Surrogate-model predictions

HfMo₂ (100) (Fd3̄m) deposited on TbHg (100) (Pm3̄m) by ML-estimated r2SCAN+rVV10 -> work of separation per unit area 4.05 J/m^2
InTe (111) (Fm3̄m) deposited on SrZnO₂ (001) (Pnma) by ML-estimated r2SCAN+rVV10 (remark: this method failed a lab check: work of separation) -> work of separation per unit area 0.79 J/m^2